Estimated by a model fitted to DFT

At the ML-predicted r2SCAN+rVV10 level, a fcc Co(110)/tetragonal TiSb2(101) junction shows an ideal work of separation of 3.2 J m-2.
According to ML-predicted r2SCAN+rVV10, an orthorhombic RuB2(100)/hexagonal LaZn5(0001) junction has an ideal work of separation of 3.11 J m-2.